Learned estimates of DFT results for real and hypothetical materials (not first-principles results):

Crystal, Theory, Remark, Valence-band edge of the first layer above that of the second layer [eV]
"sodium tantalate–strontium titanate heterointerface, pseudomorphic on La0.5Y0.5Ga0.25Sc0.75O3(001)", an ML model of a dielectric-dependent hybrid + SOC, this method failed a lab check, -0.5